Estimates, from a fitted model

Columns: ML-estimated formation enthalpy [eV/atom]; ML-estimated Debye temperature θ_D [K]; ML-estimated highest phonon frequency [cm-1]; ML-estimated thermal expansion coefficient α [10⁻⁶/K]; ML-estimated melting point [kelvin]
K2YI2Cl3 is -2.1 153 264 28.9 874
SrPdF6 is -2.5 273 605 19.9 857
NiAu3 is 0.04 196 189 14.4 1238
La0.94S0.06 is -0.26 154 165 9.5 1178
BAgS2 [Imm2] is -0.36 262 730 8.6 992
CsMgF3 is -3.6 324 460 25.9 1124
AlNO4 is -1.4 402 1485 19.7 758
hexagonal MnGa2 [P6/mmm] is -0.18 369 257 17.3 1075
Ca2SnGe2O7 is -2.4 323 827 8.8 1383
WNi2 is -0.06 413 261 8.2 1883
K2ZnH4 is -0.31 295 1490 32.3 630
Ti4Ga is -0.26 414 287 10.4 1650
Hg3Sb2 is 0.03 111 149 20.3 503
ZrPt2 is -1.0 248 186 9.0 2203
Li2CuSnP2F18 is -2.7 295 995 20.4 583
Zr0.73Ho0.27 is -0.06 257 169 7.9 1701
MgBr2O2 is -1.2 224 776 26.5 692
cubic CdFe0.3Cr1.7O4 [Fd-3m] is -2.1 458 673 5.2 2038
Cs2CuSn3Br16 is -1.0 115 258 29.7 538
DyC3Cl15 is -0.8 161 1131 32.5 333
BPt3 is -0.19 236 536 8.3 1496
KAsS is -0.8 188 402 33.7 751
CsIBr2 is -1.2 103 189 50.5 566
Si2Pt is -0.44 361 398 9.8 1438